Machine-learned estimates follow: all values approximate what the named method would give, and none is a calculation or measurement. Some random noise has been added.

ML-predicted r2SCAN puts the impurity-modified work of separation for Cr(110) on rutile-type GeO2(110) with 4.2 Mg atoms per square nanometre where the two meet (remark: not checked against measurements) at 1.5 J/m².
Checked the ML-predicted r2SCAN relaxed separation work (lower of the values for leaving the impurity on the film or on the substrate) for the W(110)/rhombohedral perovskite-type LaAlO3(11-20) junction incorporating an amount of H equivalent to 0.92 ML (remark: not checked against measurements) and got 0.64 J/m2.
For rutile-type TiO2(101) coated with Pd(111), with an amount of Mg equivalent to 0.40 ML at the boundary (remark: this method failed a lab check: a work of adhesion's change between two substrates), the relaxed film-substrate work of separation expected from ML-predicted r2SCAN+rVV10 is 2.1 J/m2.
Note on Zr-ended 211 MAX-type Zr2SnC(0001) covered first with B at an areal density of 13.3 nm^-2 and then with CuZn(110) (remark: not checked against measurements): relaxed work of adhesion with ML-predicted r2SCAN is 3.6 J/m².
In the case of the interface between Sb(0001) and Ta-ended Ta2N(0001) (ε-Fe2N structure) containing Cr at 8.3 atoms per nm² (remark: this method has passed no lab check, and failed one on pairs that react), the relaxed work of separation (impurity left on the energetically preferred surface) from ML-predicted r2SCAN+rVV10 is about 3.1 J/m².
For a layer of Sc(0001) on a substrate of TaN-ended TaN(0001) (ε-TaN structure) with an amount of B equivalent to 1.14 ML sandwiched between them (remark: not checked against measurements), the ML-predicted r2SCAN relaxed work of separation (cost per unit area of detaching the film, with the impurity on the more favourable face) is 3.3 J/m².
The ML-predicted r2SCAN relaxed work of separation (cost per unit area of detaching the film, with the impurity on the more favourable face) for the Bi(0001)/rock salt-type VC(001) interface after the addition of H impurities at 3.9e14 cm⁻² (remark: not checked against measurements) is 0.1 J/m².
Our ML-predicted r2SCAN estimate of the work of adhesion (energy per area to part the interface into relaxed surfaces, leaving the impurity where the energy is lower) for Pd(111) on ZrO2(101) (tetragonal zirconia structure) with C at a coverage of 0.86 ML where the two meet (remark: not checked against measurements) is 0.0 J/m².
In ML-predicted r2SCAN, the relaxed adhesion energy (work per area to split the interface, minimized over which surface keeps the impurity) associated with the Ni(001)/SrF2(111) (fluorite structure) junction incorporating 12.5 atoms of Cl per square nanometre (remark: not checked against measurements) is 0.1 J/m².
For C40-type VSi2(11-21) covered first with 1.9 Al atoms per square nanometre and then with Ag(111) (remark: this method has passed no lab check, and failed one on pairs that react), the separation energy per unit area (after relaxation, impurity kept on the side that minimizes the energy) at the ML-predicted r2SCAN+rVV10 level of theory is about 2.00 J/m².
